Q: What does ML-r2SCAN give for HfP<sub>2</sub>O<sub>7</sub> (hafnium pyrophosphate) (Pnnm, no. 58)?
A: The average electron effective mass is 0.98 mₑ.

Q: What does ML-r2SCAN+rVV10 give for BeScPS (P3m1, no. 156)?
A: The average electron effective mass is 0.54 mₑ.

Q: What does ML-r2SCAN give for Ba<sub>6</sub>P<sub>6</sub>Pd<sub>2</sub>SO<sub>20</sub> (F-43m, no. 216)?
A: The average electron effective mass is 9.3 mₑ.

Task: estimate the ML-r2SCAN+U result for CuTiKO<sub>6</sub> (C2, no. 5).
Answer: average electron effective mass 12.5 mₑ

Task: estimate the ML-r2SCAN result for InVNa<sub>4</sub>P<sub>2</sub>O<sub>11</sub> (Pmc2<sub>1</sub>, no. 26).
Answer: average electron effective mass 14.1 mₑ

Q: What does ML-r2SCAN+rVV10 give for C<sub>14</sub>H<sub>14</sub>I<sub>2</sub>CuN<sub>2</sub>Se<sub>2</sub> (P-1, no. 2)?
A: The average electron effective mass is 11.8 mₑ.

Task: estimate the ML-r2SCAN result for Ga<sub>2</sub>ZnNd<sub>2</sub>Se<sub>5</sub>S<sub>2</sub> (R3c, no. 161).
Answer: average electron effective mass 0.48 mₑ

Q: What does ML-r2SCAN+rVV10, without spin-orbit coupling, over all directions give for AsTeCl (P2<sub>1</sub>, no. 4)?
A: The average electron effective mass is 0.49 mₑ.

Task: estimate the ML-r2SCAN+rVV10 result for ordered Mg<sub>0.75</sub>Zn<sub>2.25</sub>As<sub>2</sub> (I2<sub>1</sub>2<sub>1</sub>2<sub>1</sub>, no. 24).
Answer: average electron effective mass 0.124 mₑ

Task: estimate the ML-r2SCAN+rVV10 result for C<sub>12</sub>H<sub>8</sub>CdN<sub>8</sub> (C2/c, no. 15).
Answer: average electron effective mass 7.3 mₑ

Q: What does ML-r2SCAN give for AlZr<sub>2</sub>CaF<sub>8</sub> (P2/m, no. 10)?
A: The average electron effective mass is 6.0 mₑ.

Task: estimate the ML-r2SCAN+rVV10 result for PH<sub>24</sub>C<sub>36</sub>N<sub>3</sub>Cl<sub>4</sub>F<sub>8</sub> (P2<sub>1</sub>, no. 4).
Answer: average electron effective mass 8.2 mₑ

Task: estimate the ML-r2SCAN+rVV10 result for C<sub>7</sub>H<sub>7</sub>N<sub>3</sub>O<sub>2</sub> (Pc, no. 7).
Answer: average electron effective mass 5.8 mₑ

Q: What does ML-r2SCAN give for Sc<sub>4</sub>Pm<sub>6</sub>Se<sub>15</sub> (Cm, no. 8)?
A: The average electron effective mass is 0.88 mₑ.

Q: What does ML-r2SCAN+U give for ZnNiSnO<sub>9</sub>P<sub>2</sub> (Pnma, no. 62)?
A: The average electron effective mass is 0.47 mₑ.

Q: What does ML-r2SCAN give for BiSr<sub>2</sub>PO<sub>6</sub> (C2/m, no. 12)?
A: The average electron effective mass is 0.65 mₑ.

Task: estimate the ML-r2SCAN+rVV10 result for C<sub>2</sub>H<sub>6</sub>Cl<sub>8</sub>O<sub>5</sub> (P-1, no. 2).
Answer: average electron effective mass 5.5 mₑ

Q: What does ML-r2SCAN+rVV10 give for Ba2BiUO6 (C2/m)?
A: The average electron effective mass is 1.93 mₑ.

Task: estimate the ML-r2SCAN+U result for Mo<sub>3</sub>MgCa<sub>2</sub>F<sub>18</sub> (Ima2, no. 46).
Answer: average electron effective mass 16.0 mₑ

Q: What does ML-r2SCAN give for VHoPb<sub>2</sub>O<sub>6</sub> (C2/c, no. 15)?
A: The average electron effective mass is 2.60 mₑ.

Task: estimate the ML-r2SCAN+rVV10 result for RbAsS2 (C2/c, no. 15).
Answer: average electron effective mass 1.01 mₑ

Task: estimate the ML-r2SCAN+rVV10 result for WTm<sub>6</sub>O<sub>12</sub> (R-3, no. 148).
Answer: average electron effective mass 6.8 mₑ

Task: estimate the ML-r2SCAN result for NpMg<sub>2</sub>K<sub>3</sub>H<sub>9</sub>F (Pmn2<sub>1</sub>, no. 31).
Answer: average electron effective mass 1.62 mₑ

Task: estimate the ML-r2SCAN result for TaMnCa<sub>2</sub>O<sub>6</sub> (P2<sub>1</sub>/m, no. 11).
Answer: average electron effective mass 1.23 mₑ